an ML model of a dielectric-dependent hybrid + spin-orbit coupling gives the PbHf<sub>0.75</sub>Sn<sub>0.25</sub>O<sub>3</sub>/CaHf<sub>0.25</sub>Sn<sub>0.75</sub>O<sub>3</sub> heterojunction, (001) orientation, at the in-plane lattice constant of LaAl<sub>0.75</sub>Ga<sub>0.25</sub>O<sub>3</sub> (remark: this method failed a lab check) a valence band discontinuity ΔE<sub>v</sub> (positive if higher in PbHf<sub>0.75</sub>Sn<sub>0.25</sub>O<sub>3</sub>) of 1.55 eV. ML-HSE06 hybrid DFT gives Mg<sub>Y</sub> in Y<sub>3</sub>O<sub>4</sub>Br in Cmcm (remark: further charges may be stable) a (0/-) thermodynamic transition level above the valence band edge of 0.93 eV.